Machine-learning estimates, not calculations

Compound, Theory, Remark, W_sep [J/m^2]
MoO2 (001) (P42/mnm) grown on CdBr2 (0001) (P63mc) [4H polytype], ML-predicted r2SCAN+rVV10, this method failed a lab check: work of separation, 0.44
TaAs (101) (I41md) grown on NbSe3 (001) (P21/m), ML-predicted r2SCAN+rVV10, -, 1.39
HfGeTe4 (010) (Cmc21) grown on ZnS (100) (F-43m), ML-predicted r2SCAN+rVV10, -, 0.26
Pb(111) on NaF(001) (rock salt structure), ML-predicted r2SCAN+rVV10, this method failed a lab check: a work of adhesion's change between two substrates, 0.24